# Approximate values from a learned model for materials that may not exist

Task: estimate the ML-RPBE result for the (001) surface of SrMn<sub>3</sub>P<sub>2</sub> (C2/m).
Answer: energy of hydrogen adsorption with the revised Perdew–Burke–Ernzerhof (RPBE) functional -0.32 eV

Task: estimate the ML-r²SCAN with HSE06 band edges result for Er5Si3 on Si(111) (remark: this method failed a lab check; 4f levels left out).
Answer: Schottky barrier Φ<sub>n</sub> 0.28 eV

Q: What does ML-r²SCAN give for BaSn<sub>7</sub>As<sub>10</sub> (P-6c2) (300 K)?
A: The lattice thermal conductivity κ<sub>l</sub> in the absence of isotopic disorder is 1.68 W m-1 K-1.

Q: What does ML-r²SCAN give for Sc<sub>8</sub>MnGa<sub>2</sub> (Immm)?
A: The shear elastic modulus is 39.9 GPa.

Q: What does ML-r²SCAN+U+rVV10 give for the (02-21) surface of MgAlI3 (R-3)?
A: The E<sub>vac</sub> − E<sub>VBM</sub> is 5.37 eV.

Task: estimate the ML-HSE06 result for K<sub>2</sub>GeSi<sub>3</sub>O<sub>9</sub> (P1) (remark: without LO-TO splitting).
Answer: highest phonon wavenumber at q = 0 (without LO–TO splitting) 1147 cm-1

Task: estimate the ML-r²SCAN+rVV10 result for CaMgBr<sub>4</sub> (Pnma) (temperature: 300).
Answer: Tr(κ<sub>L</sub>)/3 of the isotopically pure material at room temperature (BTE, r2SCAN functional) 0.61 W m-1 K-1

Task: estimate the ML-r²SCAN result for an isolated Ni solute atom in vanadium (V) (Im-3m).
Answer: solution enthalpy referenced to the pure solute element -0.49 eV

Q: What does ML-r²SCAN+rVV10 give for tetragonal Sr<sub>2</sub>TiO<sub>4</sub>(001)/tetragonal Ca<sub>4</sub>P<sub>2</sub>O(110) (remark: this method failed a lab check)?
A: The work of separation is 0.86 J/m².

Q: What does ML-r²SCAN give for ZrTi<sub>2</sub>Ru<sub>6</sub>O<sub>18</sub> (Imm2)?
A: The Tr(κ<sub>L</sub>)/3 of the isotopically pure material at room temperature (BTE, r2SCAN functional) is 7.7 W m-1 K-1.

Task: estimate the ML-r²SCAN with HSE06's shift result for non-crystalline Te-Ag-Sb (27 at.% Ag and 17 at.% Sb, balance Te) (remark: a learned potential made the glass; this method failed a lab check).
Answer: predicted optical band gap (Tauc) 0.47 eV

Q: What does ML-r²SCAN give for the (10-17) surface of Sr<sub>7</sub>Sn(BO<sub>3</sub>)<sub>6</sub> (R-3)?
A: The surface energy is 0.94 J/m².

Task: estimate the ML-HSE06 result for Li8NiSn2O11 (P3m1).
Answer: high-frequency relative permittivity 4.12

Q: What does ML-r²SCAN with HSE06 band edges give for a N<sub>In</sub> center in AlIn<sub>8</sub>N<sub>9</sub> (Amm2) (remark: further charges may be stable)?
A: The transition level ε(+1/0) measured from the VBM is 0.95 eV.

Task: estimate the ML model of an optimally tuned hybrid with spin-orbit coupling result for K<sub>12</sub>AlIn<sub>2</sub>GaP<sub>8</sub> (Pnnn).
Answer: predicted band gap 2.19 eV

Task: estimate the ML-r²SCAN+U+rVV10 result for K3MoW2Cl11 (R3c).
Answer: predicted band gap 2.91 eV

Q: What does ML-r²SCAN give for Hf<sub>2</sub>ZrNi<sub>3</sub>O<sub>9</sub> (P-31m)?
A: The Tr(κ<sub>L</sub>)/3 of the isotopically pure material at room temperature (BTE, r2SCAN functional) is 7.5 W m-1 K-1.

Q: What does ML-HSE06 give for the (101) surface of strontium peroxide (SrO<sub>2</sub>) (Pnma) (from the bulk band edges)?
A: The E<sub>vac</sub> − E<sub>VBM</sub> is 4.61 eV.

Task: estimate the ML-r²SCANh result for Li<sub>2</sub>BeSiTe<sub>4</sub> (I-4).
Answer: high-frequency relative permittivity 5.91

Q: What does ML-r²SCAN+rVV10 give for the (100) surface of Ag<sub>2</sub>Si<sub>4</sub>O<sub>9</sub> (C2/m)?
A: The E<sub>vac</sub> − E<sub>VBM</sub> is 5.81 eV.

Task: estimate the ML-r²SCAN result for an isolated Cu solute atom in face-centered cubic rhodium metal.
Answer: solution enthalpy referenced to the pure solute element 0.30 eV

Task: estimate the ML-HSE06 result for amorphous Si50Al43Mg7 oxide (remark: a learned potential made the glass).
Answer: predicted energy gap including band tails 5.63 eV

Task: estimate the ML-r²SCAN result for an isolated Al solute atom in zirconium (Zr) (P6<sub>3</sub>/mmc).
Answer: solution enthalpy referenced to the pure solute element -0.83 eV

Q: What does ML-r²SCAN with HSE06 band edges give for a H<sub>i</sub> center in germania (GeO<sub>2</sub>) (P4<sub>2</sub>/mnm) (remark: further charges may be stable)?
A: The transition level ε(+1/0) measured from the VBM is 3.71 eV.